Estimates, from a fitted model

Columns: ML-estimated refractive index; ML-estimated volume per atom [Å³]
Zn<sub>0.97</sub>Mg<sub>0.0108</sub>Ni<sub>0.0032</sub>Fe<sub>0.01</sub>Ca<sub>0.006</sub>CO<sub>3</sub>, 1.80, 9.50
monoclinic ZrNb<sub>2</sub>O<sub>7</sub> (C2/m), 2.24, 13.84
SbPF<sub>8</sub>, 1.42, 15.42
BaAs<sub>4</sub>H<sub>16</sub>N<sub>2</sub>O<sub>16</sub>, 1.59, 10.76
EuAu<sub>2</sub>F<sub>8</sub>, 1.65, 15.28
MgPtF<sub>6</sub>, 1.57, 12.26
potassium hexafluorostannate, 1.40, 15.23
NaGaGeO<sub>4</sub>, 1.62, 13.95
KGd(TeO<sub>4</sub>)<sub>2</sub>, 1.85, 14.45
CuGa<sub>0.89</sub>In<sub>0.11</sub>S<sub>2</sub>, 2.65, 19.06
KHfSN, 2.42, 18.51
KNiI<sub>3</sub>, 2.13, 34.1
CsLa(SeO<sub>4</sub>)<sub>2</sub>, 1.70, 16.44
Rb<sub>2</sub>Mn<sub>2</sub>Te<sub>3</sub>O<sub>12</sub>, 1.89, 14.42
Cs0.96Na0.04AlGeO4, 1.62, 17.12
diphosphorus trisulfide, 2.32, 23.1
CaFe<sub>6</sub>Se<sub>3</sub>S<sub>4</sub>, 3.21, 18.40
K<sub>2</sub>Cd<sub>2</sub>Se<sub>3</sub>O<sub>12</sub>, 1.65, 15.33
(NH<sub>4</sub>)<sub>2</sub>PdF<sub>4</sub>, 1.53, 8.63
Ca0.31Sr0.38Ba0.3038Mg0.0062F2, 1.46, 16.01
Ni<sub>2</sub>H<sub>8</sub>S<sub>3</sub>N<sub>2</sub>O<sub>12</sub>, 1.63, 9.50
Se<sub>2</sub>N<sub>2</sub>O, 2.19, 18.23
Ti<sub>0.8</sub>Sn<sub>0.2</sub>Se<sub>2</sub>, 3.64, 22.6
SeN<sub>4</sub>C<sub>4</sub>, 1.76, 16.03